{"formula": "Pb2OClF (001)/MgSiAs2 (100) heterointerface", "xc": "ML-r2SCAN+rVV10 with HSE06 band edges", "hole barrier from the film into the substrate [eV]": -2.17}
{"formula": "HBrO3", "sg": "P212121, No. 19", "case": "neutral V_H, H-rich", "xc": "ML-r2SCAN+rVV10", "formation energy [eV]": 2.73}
{"formula": "Ag3Mn", "sg": "Pm-3m, No. 221", "xc": "ML-r²SCAN", "electron-phonon resistivity at 300 K [micro-ohm cm]": 7.7}
{"formula": "Sb2Te3", "sg": "P21/c, No. 14", "case": "Sb_Te + Te_Sb antisite pair, charge: 0", "xc": "ML-r2SCAN+rVV10", "E_f (close antisite pair) [eV]": 0.63}